SrMg4ScAl2In6 in F-43m was studied in ML-r2SCAN, where its interband ε2 (0.5 eV) equals 122.
CaY4Zr3O13 in I4mm was studied in ML-r2SCAN, where its distance to the next valence band equals 0.002 eV.
Within ML-r2SCAN, LuU(PO4)3 in R-3 is found to have a volume of 15.4 Å³ per atom.
Hg4Ir3Cu in Pmmm was studied in ML-r2SCAN, where its elastic constant (C33) equals 177 GPa.